Learned estimates of DFT results for materials that may not exist (not calculations):

compound & symmetry & case & method & result \\
\hline
monoclinic NpRh$_2$Li$_3$Se$_6$ & #12 & (20$\bar{1}$) surface & ML-RPBE & *CO adsorption energy ΔE from RPBE -0.68 eV \\
hexagonal Pt$_4$NiMg & #187 & (10$\bar{1}$0) surface & ML-RPBE & *OH adsorption energy ΔE from RPBE -0.27 eV \\